A fitted model's guesses for real and hypothetical materials.

Calculations on the AlAs$_{0.125}$Sb$_{0.875}$–In$_{0.5}$Al$_{0.5}$Sb heterointerface, pseudomorphic on In$_{0.125}$Al$_{0.875}$Sb(001) with ML-HSE06 + SOC (remark: this method failed a lab check) yield a barrier height for holes going from AlAs$_{0.125}$Sb$_{0.875}$ to In$_{0.5}$Al$_{0.5}$Sb of -0.29 eV.
With ML-r2SCAN with HSE06 band edges, we obtain for a substitutional selenium impurity at the silicon site in Ag$_{2}$BeSiS$_{4}$ (space group I$\bar{4}$, No. 82) (in the growth that favours it most) (remark: further charges may be stable) a defect formation enthalpy with the Fermi energy at midgap of 2.00 eV.
With ML-r2SCAN with HSE06 band edges, we obtain for interstitial C in CuAsO2 (space group Pbcm) (in the growth that favours it most) (remark: further charges may be stable) a defect formation enthalpy with the Fermi energy at midgap of 4.52 eV.
With ML-r²SCAN, we obtain for glassy silicon titanium oxynitride (Ti/(Si+Ti) = 0.09, N/(N+O) = 0.17) (remark: a learned potential made the glass) an energy of formation of -2.55 eV atom⁻¹.
Calculations on the CdS$_{0.9375}$Te$_{0.0625}$–In$_{0.5625}$Al$_{0.4375}$P heterointerface, pseudomorphic on GaSb(001) with ML-HSE06 + SOC (remark: this method failed a lab check) yield a barrier height for holes going from CdS$_{0.9375}$Te$_{0.0625}$ to In$_{0.5625}$Al$_{0.4375}$P of -0.60 eV.
Calculations on a La$_{3}$Sc/a-ZrO$_{2}$ stack with ML-r²SCAN (remark: a learned potential made the glass; this method failed a lab check) yield a Φ$_{m}$,eff of 3.59 eV.
With ML-r²SCAN, we obtain for the (1 3 1) surface of beryllium aluminum rhodium carbide (Be$_{2}$Al$_{4}$Rh$_{4}$C$_{7}$) (space group Cmcm, No. 63) a surface energy per unit area of 1.63 J/m2.
With ML-r2SCAN+rVV10, we obtain for sodium barium fluoride (Na$_{2}$Ba$_{3}$F$_{8}$) (space group C2/m, No. 12) a shear modulus μ of 13.6 GPa.
Calculations on CaSi2 on InGaAs2(001) with ML-r2SCAN with HSE06 band edges (remark: this method failed a lab check) yield an n-type Schottky barrier height of -0.37 eV.
Calculations on Ca2MgRh2Sn3 (space group Cm) with ML-r²SCAN yield a predicted electronic band gap of 0.00 eV.
With ML-RPBE, we obtain for the (10$\bar{1}$0) surface of chromium aluminum boride (Cr$_{3}$AlB$_{2}$) (space group P6$_{3}$/mmc, No. 194) a DFT-RPBE CO adsorption energy of -1.53 eV.
With ML-r²SCAN, we obtain for Cs$_{8}$Zn$_{4}$SiSn$_{3}$Te$_{16}$ (space group Pnma, No. 62) a clamped-ion permittivity ε$_{∞}$ computed with the r2SCAN functional of 5.83.
With ML-r²SCAN, we obtain for the (1 0 0) surface of YScRuPd intermetallic (space group F$\bar{4}$3m, No. 216) an E$_{vac}$ − E$_{F}$ of 3.52 eV.
Calculations on P21/m TaSe3(001) on Cmcm CrB(010) with ML-r2SCAN+rVV10 (remark: this method failed a lab check) yield an ideal work of separation (W$_{sep}$) of 2.24 J/m2.
With ML-r²SCAN, we obtain for barium calcium fluoride (BaCa$_{2}$F$_{8}$) (space group Cm, No. 8) a valence-band hole effective mass of 7.5 m0.
With ML-r²SCAN, we obtain for VGe (space group Pnma) a predicted electronic band gap of 0.00 eV.